Estimates, from a fitted model

Columns: ML-estimated modulus of elasticity [GPa]; ML-estimated θ_D [kelvin]; ML-estimated Hill shear modulus [GPa]; ML-estimated average atomic volume [Å³]; ML-estimated highest Γ-point phonon frequency [cm^-1]
BiCa2Li3O6 is 125 450 51 11.6 610
Cmmm Fe2ScC2 is 218 538 83 10.4 800
Ti0.65Hf0.35N is 437 629 180 10.4 600
BaSe4O13 is 40.8 259 16.0 15.1 1000
InB2.94Si0.06Pt is 229 399 90 11.5 940
K0.016Ni0.984O is 225 594 89 9.2 430
SrCuGe is 75 264 29.5 23 220
YTlS2 is 68 228 26.7 26 270
Au2Ti4Sr6O17 is 169 407 66 12.6 780
gallium metaphosphate (GaP3O9) (Cc) is 66 435 28.8 13.3 1300
Yb0.0108Ti0.3492Ta0.43V0.21C is 496 668 210 10.5 730
Cr6La5Ge3Si2 is 91 266 35.7 21 340
NbCrZrScC4 is 378 696 156 11.2 730
TeS3 is 25.5 175 9.9 26 400
Fm-3m Ti0.36Ta0.3655Cr0.0645V0.21C is 488 696 207 10.4 740
Ba0.1Eu0.9O is 127 333 52 17.5 280